Machine-learning estimates, not calculations

* YIr2(100) (Fd-3m) on top of NdRhO3(100) (Pnma): estimated r²SCAN+rVV10 (remark: this method failed a lab check: work of separation) W_sep 3.69 J m⁻²
* PdHg(101) (P4/mmm) on top of chromium monoboride (021) (Cmcm): estimated r²SCAN+rVV10 W_sep 3.11 J m⁻²
* Fmmm Cs2P3(111) on Cmcm AgCuS(100): estimated r²SCAN+rVV10 W_sep 0.48 J m⁻²
* lead(111) (Fm-3m) on top of LiZn(100) (Fd-3m): estimated r²SCAN+rVV10 W_sep 1.33 J m⁻²
* rhodium silicide (110) (P213) on top of nickel(111) (Fm-3m): estimated r²SCAN+rVV10 W_sep 3.86 J m⁻²
* lanthanum(001)/tantalum carbide (110) interface: estimated r²SCAN+rVV10 (remark: this method has passed no lab check, and failed one on pairs that react) W_sep 3.71 J m⁻²
* PdCu3(111) (Pm-3m) on top of titanium(0001) (P63/mmc): estimated r²SCAN+rVV10 W_sep 4.36 J m⁻²
* Pm-3m YMg(100) on Fd-3m YIr2(100): estimated r²SCAN+rVV10 W_sep 3.87 J m⁻²
* Ti3InN(100) (Pm-3m) on top of vanadium(110) (Im-3m): estimated r²SCAN+rVV10 W_sep 4.49 J m⁻²
* I4/mmm Ba2ZrS4(001) on P63mc CdS(11-20): estimated r²SCAN+rVV10 W_sep 0.85 J m⁻²
* yttrium disilicide (101) (I41/amd) on top of niobium diantimonide (10-1) (C2/m): estimated r²SCAN+rVV10 W_sep 1.54 J m⁻²
* ruthenium diboride (001) (Pmmn) on top of 4H silicon carbide (11-20): estimated r²SCAN+rVV10 (remark: this method failed a lab check: work of separation) W_sep 2.99 J m⁻²
* FeCo(110) (Pm-3m) on top of potassium peroxide (111) (Cmce): estimated r²SCAN+rVV10 (remark: this method failed a lab check: work of separation) W_sep 0.59 J m⁻²
* CuPd(110) on CaO(110) (rock salt structure): estimated r²SCAN+rVV10 (remark: this method failed a lab check: a work of adhesion's change between two substrates) W_sep 1.67 J m⁻²
* nickel(111)/titanium monoboride (101) interface: estimated r²SCAN+rVV10 (remark: this method has passed no lab check, and failed one on pairs that react) W_sep 4.03 J m⁻²
* iridium monosilicide (010) (Pnma) on top of carbon(0001) (P63/mmc): estimated r²SCAN+rVV10 W_sep 0.38 J m⁻²
* P6/mmm LaZn5(11-21) on Pm-3m Ni3Si(110): estimated r²SCAN+rVV10 W_sep 3.6 J m⁻²
* strontium nitride bromide (0001) (R-3m) on top of rubidium fluoride (100) (Fm-3m): estimated r²SCAN+rVV10 W_sep 0.15 J m⁻²
* TiTc(110) (Pm-3m) on top of indium germanate (110) (C2/m): estimated r²SCAN+rVV10 (remark: this method failed a lab check: work of separation) W_sep 2.78 J m⁻²
* Fm-3m Pt(100) on P-3m1 SrZn2P2(10-11): estimated r²SCAN+rVV10 (remark: this method failed a lab check: work of separation) W_sep 2.37 J m⁻²
* Fm-3m NbC(100) on R3m Ga3PO7(11-20): estimated r²SCAN+rVV10 (remark: this method failed a lab check: work of separation) W_sep 1.63 J m⁻²
* tantalum disulfide (0001) (P63/mmc) on top of magnesium(10-10) (P63/mmc): estimated r²SCAN+rVV10 W_sep 1.46 J m⁻²
* gallium(100) (Cmce) on top of LaGa2(0001) (P6/mmm): estimated r²SCAN+rVV10 W_sep 2.85 J m⁻²
* chromium(110)/titanium carbide (001) interface: estimated r²SCAN+rVV10 (remark: this method has passed no lab check, and failed one on pairs that react) W_sep 3.48 J m⁻²